Properties predicted by machine learning.

Li$_2$BaMg$_2$SnSe$_2$ (R-3m, #166) by ML-r2SCAN+rVV10 => shear modulus μ 27.7 GPa
C15H14O2S (P-1) by ML-r2SCAN+rVV10 => shear modulus μ 5.1 GPa
Cs$_{11}$Nd$_2$TePtO$_8$ (I4/mcm, #140) by ML-r2SCAN+rVV10 => shear modulus μ 10.9 GPa
Zn$_6$Ga$_3$Cu$_2$Ni$_6$S$_{17}$ (Cc, #9) by ML-r²SCAN => shear modulus μ 33.1 GPa
SrMgTh2O7 (P21/c) by ML-r2SCAN+rVV10 => shear modulus μ 60 GPa
NaTlF4 (P63mc) by ML-r2SCAN+rVV10 => shear modulus μ 22.4 GPa
K$_2$SnSi$_3$O$_9$ (R3, #146) by ML-r²SCAN => shear modulus μ 42.8 GPa
EuCu$_2$Ge$_2$ (R3m, #160) by ML-r²SCAN => shear modulus μ 42.1 GPa
Lu$_2$P$_2$W$_3$O$_{17}$ (R3, #146) by ML-r²SCAN => shear modulus μ 25.1 GPa
GdNiAl (P6$_3$/mmc, #194) by ML-r²SCAN => shear modulus μ 29.9 GPa
SrPt$_5$ (Pmmn, #59) by ML-r²SCAN => shear modulus μ 68 GPa
ScNi$_9$Al$_2$ (Amm2, #38) by ML-r²SCAN => shear modulus μ 84 GPa